Estimates, from a fitted model

# ML-estimated highest Γ-point phonon frequency [wavenumbers]; ML-estimated Debye θ [K]; ML-estimated modulus of elasticity [GPa]
Zr₁.₀₁₀₄Hf₀.₀₀₉₇Si₀.₉₂₂₄Ge₀.₀₄₈₅P₀.₀₀₇₃O₄ = 1000, 701, 268
Rb₇Fe₅P₃O₁₇ = 1100, 298, 55
KNb(TiO₃)₃ (No. 188) = 940, 459, 128
Ta₃Br₈ = 280, 149, 33.6
copper tetraborate (CuB₄O₇) = 1300, 919, 316
LuO₆Rh₂Sb = 680, 382, 176
ScGaGeO = 480, 369, 118
Ca₂CuMoO₆ = 820, 449, 145
SmNiO₂ (No. 123) = 520, 380, 171
Cu₀.₇Ni₀.₃As₂O₄ = 820, 282, 48.0
CaFeAsBr = 290, 230, 52
Co₃BF₁₂ = 950, 318, 45.8
Sr0.7Ba0.3SO4 = 1200, 355, 63
LiSeTiN = 690, 375, 102
Pt₂NiS₄ = 370, 294, 110
DyInO3 = 620, 406, 172
CsHg₂IO₆ = 740, 189, 51
fluorine (F) = 1100, 157, 8.9
Ba₂Br₂O₇ = 780, 253, 46.1
Sr₂Fe₀.₁₂Ni₀.₈₈TeO₆ = 760, 395, 134
Ag₃CdEu₅O₁₀ = 550, 277, 102
Tl₂(TiN₂)₃ = 800, 371, 164
Ce₀.₉K₀.₁B₆ = 1300, 691, 275
Hg₂SmSb₀.₈P₀.₂O₆ = 830, 285, 108